Estimates, from a fitted model

# ML-estimated band gap [eV]; ML-estimated volume per atom [Å³]; ML-estimated Debye temperature θ_D [K]; ML-estimated bulk modulus K [GPa]; ML-estimated static dielectric constant
Sr3FeRhO6 1.51 13.38 392 136 13.4
Sr2.2Ba8.8Ti10S31 0.53 23.0 288 58 60
Bi0.04Sb1.96Te2Se 0.30 30.4 179 43.5 147
Sc3CsSe5 1.50 27.0 237 41.8 15.6
CoEu(BO3)2 2.40 9.88 526 160 10.2
Hg2.85Ba0.15SO6 3.21 14.86 187 62 12.6
BaAg2Sn0.9Ge0.1Se4 1.40 27.7 161 35.2 12.9
Co5O30Ta11 3.15 11.43 465 213 32.8